Estimated by a model fitted to DFT

ML-predicted r2SCAN+rVV10 predicts that Ti2C (110) deposited on Hf3Si2 (110) has a work of separation per unit area of 4.4 J/m². ML-predicted r2SCAN+rVV10 gives NbRh3 (110) deposited on CsBr (110) (remark: this method failed a lab check: work of separation) a work of separation per unit area of 0.75 J/m².